Approximate values: calculated results with some random noise added.

The table lists the approximate HSE06+SOC electron barrier from the first layer into the second for the GaAs1−xPx (x = 0.875)/Al0.8125Ga0.1875As0.3125P0.6875 heterojunction, coherently strained to (001)-oriented AlP as -0.7 eV.
Modelling Ba0.5Sr0.5ZrO3/PbZrO3 on Ba0.5Sr0.5ZrO3(001) (remark: this method failed a lab check: barrier for electrons) with approximate dielectric-dependent hybrid+SOC, one finds that the electron barrier from the first layer into the second is -1.07 eV.
The electron barrier from the first layer into the second obtained with approximate HSE06+SOC for the InxAl1−xAs (x = 0.9375)/In0.5Ga0.5As0.6875Sb0.3125 heterojunction, coherently strained to (001)-oriented GaSb is about -0.13 eV.
The entry for the AlxGa1−xSb (x = 0.875)/GaSb heterojunction, coherently strained to (110)-oriented GaSb records the approximate HSE06+SOC electron barrier from the first layer into the second as -0.03 eV.
Note that the approximate dielectric-dependent hybrid+SOC electron barrier from the first layer into the second for β-Al0.5In0.5GaO3/β-Al0.75In0.25GaO3 on β-Ga2O3(001) is about 0.4 eV.
The value we adopt for the approximate HSE06+SOC electron barrier from the first layer into the second of InAs0.375P0.625/In0.75Ga0.25As0.8125P0.1875 on InP(001) is about -0.19 eV.
As for the AlSb/InxGa1−xSb (x = 0.4375) heterojunction, coherently strained to (001)-oriented AlSb, the electron barrier from the first layer into the second with approximate HSE06+SOC comes out at about -0.70 eV.
The short answer is that the approximate HSE06+SOC electron barrier from the first layer into the second for the ZnxMg1−xSe (x = 0.8125)/GaAs heterojunction, coherently strained to (110)-oriented GaAs (remark: this method failed a lab check: barrier for electrons) is about -0.20 eV.
Note that the approximate dielectric-dependent hybrid+SOC electron barrier from the first layer into the second for YScO3/LaGaO3 on SrTiO3(001) (remark: this method failed a lab check: barrier for electrons) is about -1.3 eV.
The short answer is that the approximate dielectric-dependent hybrid+SOC electron barrier from the first layer into the second for the β-(AlxGa1−x)2O3 (x = 0.125)/β-Al0.25In0.25Ga1.5O3 heterojunction, coherently strained to (001)-oriented β-Ga2O3 is -0.08 eV.
The approximate dielectric-dependent hybrid+SOC value of the electron barrier from the first layer into the second for the LaAlxSc1−xO3 (x = 0.5)/NaNbO3 heterojunction, coherently strained to (001)-oriented NaNbO3 (remark: this method failed a lab check: barrier for electrons) is -3.05 eV.
The electron barrier from the first layer into the second that approximate HSE06+SOC assigns to the InxAl1−xP (x = 0.25)/GaAs heterojunction, coherently strained to (110)-oriented GaAs is about -0.01 eV.
Approximate HSE06+SOC predicts the electron barrier from the first layer into the second for the InAs1−xPx (x = 0.25)/InxGa1−xAs (x = 0.625) heterojunction, coherently strained to (110)-oriented InAs0.75P0.25 to be -0.16 eV.
For a system consisting of the β-(AlxGa1−x)2O3 (x = 0.375)/β-Al0.25In0.25Ga1.5O3 heterojunction, coherently strained to (010)-oriented β-Al0.75Ga1.25O3, the approximate dielectric-dependent hybrid+SOC electron barrier from the first layer into the second is -0.88 eV.
Applied to Zn0.0625Mg0.9375S0.5625Se0.4375/Zn0.5Cd0.5Se on InP(001), approximate HSE06+SOC gives the electron barrier from the first layer into the second as -0.88 eV.
Note on the AlAs1−xPx (x = 0.4375)/GaAs1−xPx (x = 0.8125) heterojunction, coherently strained to (001)-oriented GaP: electron barrier from the first layer into the second with approximate HSE06+SOC is 0.88 eV.
